{"formula": "Cmc21 Mg2PN3(100) on Pmc21 AlInN2(010) [wurtzite (10-10)]", "xc": "ML-r2SCAN+rVV10", "shortest distance across [Å]": 2.10}
{"formula": "Ta4AlC3 (0001) [P6_3/mmc]/MoTe2 (0001) [P6_3/mmc] junction", "xc": "ML-r2SCAN+rVV10", "shortest distance across [Å]": 2.78}
{"formula": "ZrC (100) [Fm-3m]/MgO (100) [Fm-3m] junction", "xc": "ML-r2SCAN+rVV10", "shortest distance across [Å]": 2.44}
{"formula": "RbSmS2 (0001) [R-3m]/YF3 (101) [Pnma] junction", "xc": "ML-r2SCAN+rVV10", "shortest distance across [Å]": 2.79}
{"formula": "CoSi (100) [P2_13]/CdSe (110) [F-43m] junction", "xc": "ML-r2SCAN+rVV10", "shortest distance across [Å]": 2.34}
{"formula": "NbAs (001) [I4_1md]/Cu2ZnSiTe4 (001) [I-42m] junction", "xc": "ML-r2SCAN+rVV10", "shortest distance across [Å]": 2.57}
{"formula": "BaTiO3 (11-20) [R3m]/Sr2TiO4 (001) [I4/mmm] junction", "xc": "ML-r2SCAN+rVV10", "shortest distance across [Å]": 2.38}
{"formula": "WP2 (010) [Cmc2_1]/SrZn2P2 (0001) [P-3m1] junction", "xc": "ML-r2SCAN+rVV10", "shortest distance across [Å]": 2.31}
{"formula": "V (100) [Im-3m]/AlSb (110) [F-43m] junction", "xc": "ML-r2SCAN+rVV10", "shortest distance across [Å]": 2.57}
{"formula": "TaN (10-10) [P-62m]/K (110) [Im-3m] junction", "xc": "ML-r2SCAN+rVV10", "shortest distance across [Å]": 2.68}
{"formula": "KCl (100) [Fm-3m]/Cu3AsS4 (110) [Pmn2_1] junction", "xc": "ML-r2SCAN+rVV10", "shortest distance across [Å]": 2.59}
{"formula": "La (0001) [P6_3/mmc]/FePt (001) [P4/mmm] junction, fit 2", "xc": "ML-r2SCAN+rVV10", "shortest distance across [Å]": 2.78}
{"formula": "NaScO2 (0001) [R-3m]/BaCu4S3 (011) [Cmcm] junction", "xc": "ML-r2SCAN+rVV10", "shortest distance across [Å]": 2.04}
{"formula": "P4/mmm CuAu(001) on Pnma Sb2S3(100)", "xc": "ML-r2SCAN+rVV10", "shortest distance across [Å]": 2.19}
{"formula": "P21/c La2SiO5(100) on Ia-3 Lu2O3(110)", "xc": "ML-r2SCAN+rVV10", "shortest distance across [Å]": 2.22}
{"formula": "GeO2 (100) [P4_2/mnm]/K3As (0001) [P6_3/mmc] junction", "xc": "ML-r2SCAN+rVV10", "shortest distance across [Å]": 2.64}